Within ML-r²SCAN+rVV10 with HSE06 band edges, AgI(111)B [F-43m] with a CdAs2(110) [I4122] overlayer is found to have a valence band lineup (CdAs2 measured from AgI) of 0.75 eV.
Within ML-r²SCAN+rVV10 with HSE06 band edges, P63mc MgTe(10-10) on C2/c ZnSiO3(100) is found to have a valence band lineup (MgTe measured from ZnSiO3) of 2.84 eV.
Within ML-r²SCAN+rVV10 with HSE06 band edges, HfS2(0001) [P-3m1] with a KNdS2(10-14) [R-3m] overlayer (remark: 4f levels left out) is found to have a valence band lineup (KNdS2 measured from HfS2) of 1.11 eV.
Within ML-r²SCAN+rVV10 with HSE06 band edges, GaN(11-20) [P63mc] with a MgV2O6(001) [C2/m] overlayer is found to have a valence band lineup (MgV2O6 measured from GaN) of -1.79 eV.
PbTiO3(100) [P4mm] with a KPrS2(10-14) [R-3m] overlayer was studied in ML-r²SCAN+rVV10 with HSE06 band edges (remark: 4f levels left out), where its valence band lineup (KPrS2 measured from PbTiO3) equals 0.69 eV.
SnS(100) [Pnma] with an InSe(0001) [R3m] overlayer was studied in ML-r²SCAN+rVV10 with HSE06 band edges, where its valence band lineup (InSe measured from SnS) equals -0.89 eV.
BaS(100) [Fm-3m] with a GaP(110) [F-43m] overlayer was studied in ML-r²SCAN+rVV10 with HSE06 band edges, where its valence band lineup (GaP measured from BaS) equals 0.84 eV.
Within ML-r²SCAN+rVV10 with HSE06 band edges, CdS(10-10) [P63mc] with a Mg2NF(001) [I41/amd] overlayer is found to have a valence band lineup (Mg2NF measured from CdS) of 0.26 eV.